Output of a DFT surrogate for real and hypothetical materials (not first-principles results):

Within ML-r2SCAN+rVV10, Na5AgP12(BH4)2 [R-3m] is found to have a shear modulus of 12.1 GPa.
Within ML-DFT (r2SCAN), CaCuGa₂Al [No. 119] is found to have a shear modulus of 45.3 GPa.